Machine-learning estimates, not calculations

Q: What does estimated HSE give for a nearest-neighbor Si_Zr–N_i pair in m-zirconia (remark: shallow levels aren't counted)?
A: The E(−/+) - E_VBM is 2.66 eV.

Q: What does ML-estimated HSE give for a nearest-neighbor Nb_Si–S_O pair in HfSiO4 (hafnium silicate) (space group I4_1/amd) (remark: shallow levels aren't counted)?
A: The E(+/3+) - E_VBM is 1.44 eV.

Task: estimate the estimated HSE result for a nearest-neighbor Ca_Al–N_i pair in wurtzite aluminum nitride (space group P6_3mc) (remark: shallow levels aren't counted).
Answer: E(2−/−) - E_VBM 3.42 eV

Q: What does ML-predicted HSE give for a nearest-neighbor B_Ca–F_i pair in alpha-calcium fluoride (remark: shallow levels aren't counted)?
A: The E(2−/0) - E_VBM is 8.05 eV.

Q: What does estimated HSE give for a nearest-neighbor C_La–Cr_i pair in A-lanthanum oxide (remark: shallow levels aren't counted)?
A: The E(3−/−) - E_VBM is 3.88 eV.

Task: estimate the surrogate HSE result for a nearest-neighbor Hf_Al–Sn_Al pair in zinc blende aluminum arsenide (remark: shallow levels aren't counted).
Answer: E(+/2+) - E_VBM 1.62 eV

Q: What does ML-HSE give for a nearest-neighbor N_O–Cu_i pair in polar orthorhombic hafnium oxide (space group Pca2_1) (remark: shallow levels aren't counted)?
A: The E(4−/3−) - E_VBM is 6.04 eV.

Task: estimate the ML-HSE result for interstitial Co next to interstitial Na in diamond cubic Si (space group Fd-3m) (remark: shallow levels aren't counted).
Answer: E(+/2+) - E_VBM 0.71 eV